Machine-learning estimates, not calculations

Calculations on Na(110) on CoSi2(111) (fluorite structure) with ML-estimated r²SCAN+rVV10 (remark: this method has passed no lab check, and failed one on pairs that react) yield a work of separation of 1.78 J/m². Calculations on a Ga (001)/NaF (100) junction with ML-estimated r²SCAN+rVV10 (remark: this method failed a lab check: work of separation) yield a work of separation of 0.31 J/m². Calculations on Fm-3m Ag(110) on P42/mnm CrO2(101) with ML-estimated r²SCAN+rVV10 yield a work of separation of 1.57 J/m². Calculations on a FePt (100)/Sr2ZnN2 (001) junction with ML-estimated r²SCAN+rVV10 (remark: this method failed a lab check: work of separation) yield a work of separation of 1.44 J/m². With ML-estimated r²SCAN+rVV10, we obtain for a HfMo2 (111)/ilmenite-type CaSnO3 (0001) junction (remark: this method failed a lab check: work of separation) a work of separation of 2.19 J/m². With ML-estimated r²SCAN+rVV10, we obtain for a ZnGa2O4 (100)/LaCuO2 (01-12) junction a work of separation of 1.63 J/m². Calculations on a FeAl6 (001)/ZrN (100) junction with ML-estimated r²SCAN+rVV10 yield a work of separation of 1.84 J/m². With ML-estimated r²SCAN+rVV10, we obtain for a Cu6Sn5 (100)/tetragonal HfO2 (100) junction (remark: this method failed a lab check: work of separation) a work of separation of 0.89 J/m². Calculations on Cu(001) on VN(001) (rock salt structure) with ML-estimated r²SCAN+rVV10 (remark: this method has passed no lab check, and failed one on pairs that react) yield a work of separation of 1.87 J/m². Calculations on Ccce AuSn4(001) on Fm-3m Yb(111) with ML-estimated r²SCAN+rVV10 yield a work of separation of 2.14 J/m². Calculations on a MnGa (001)/InN (11-20) junction with ML-estimated r²SCAN+rVV10 (remark: this method failed a lab check: work of separation) yield a work of separation of 2.68 J/m². Calculations on a Ti2GaN (0001)/Ti2O (10-10) junction with ML-estimated r²SCAN+rVV10 yield a work of separation of 4.49 J/m².